Estimated by a model fitted to DFT

Crystal, Symmetry, System, Functional, Remark, Result
sapphire (Al2O3), -, strontium replacing aluminum adjacent to silicon replacing aluminum (Sr_Al–Si_Al), ML-HSE06, shallow levels aren't counted, transition level ε(+/0) measured from the VBM 0.85 eV
cubic In2O3, -, cobalt interstitial adjacent to silver replacing indium (Co_i–Ag_In), ML-HSE06, shallow levels aren't counted, transition level ε(+/0) measured from the VBM 1.65 eV
diamond (C), -, zinc substitutional adjacent to a zinc substitutional (Zn_C–Zn_C), estimated HSE06, shallow levels aren't counted, transition level ε(+/0) measured from the VBM 0.54 eV
zinc-blende GaP, F-43m, N on P's site next to Ta on Ga's site, ML-HSE06, shallow levels aren't counted, acceptor ionization energy (0/-) 2.15 eV
baddeleyite (ZrO2), -, fluorine interstitial adjacent to tungsten replacing zirconium (F_i–W_Zr), estimated HSE06, shallow levels aren't counted, transition level ε(+/0) measured from the VBM 3.15 eV
ZrHfO4, Pc, "cobalt interstitial adjacent to sulfur replacing oxygen (Co_i–S_O), an ordered alloy", ML-predicted HSE06, shallow levels aren't counted, transition level ε(7+/5+) measured from the VBM 1.04 eV
2H-MoS2, -, manganese interstitial adjacent to chlorine replacing sulfur (Mn_i–Cl_S), ML-HSE06, shallow levels aren't counted, transition level ε(2+/+) measured from the VBM 0.56 eV
tetragonal SrTiO3, I4/mcm, C on Ti's site next to interstitial F, surrogate HSE06, shallow levels aren't counted, acceptor ionization energy (0/-) 0.81 eV
CuAu-I ordered GaInAs2, -, "gallium self-interstitial adjacent to iodine replacing arsenic (Ga_i–I_As), an ordered alloy", ML-predicted HSE06, shallow levels aren't counted, transition level ε(3+/2+) measured from the VBM 0.37 eV
β-Si3N4, -, carbon replacing silicon adjacent to barium replacing silicon (C_Si–Ba_Si), ML-estimated HSE06, shallow levels aren't counted, acceptor ionization energy (0/-) 1.97 eV
monoclinic HfO2, P2_1/c, copper interstitial adjacent to cadmium replacing hafnium (Cu_i–Cd_Hf), surrogate HSE06, shallow levels aren't counted, transition level ε(+/0) measured from the VBM 1.12 eV
zinc-blende SiGe, F-43m, "In on Si's site next to a vacancy of Ge, an ordered alloy", ML-predicted HSE06, shallow levels aren't counted, acceptor ionization energy (0/-) 0.11 eV
wurtzite AlN, P6_3mc, titanium replacing aluminum adjacent to gallium replacing nitrogen (Ti_Al–Ga_N), ML-HSE06, shallow levels aren't counted, transition level ε(2+/+) measured from the VBM 1.56 eV
alpha-quartz SiO2, P3_221, sodium interstitial adjacent to the nitrogen interstitial (Na_i–N_i), surrogate HSE06, shallow levels aren't counted, transition level ε(+/0) measured from the VBM 2.59 eV
wurtzite GaN, -, oxygen replacing nitrogen adjacent to silver replacing gallium (O_N–Ag_Ga), surrogate HSE06, shallow levels aren't counted, transition level ε(+/0) measured from the VBM 0.33 eV
zircon-type HfSiO4, -, tantalum replacing silicon adjacent to niobium replacing hafnium (Ta_Si–Nb_Hf), ML-estimated HSE06, shallow levels aren't counted, transition level ε(+/0) measured from the VBM 4.48 eV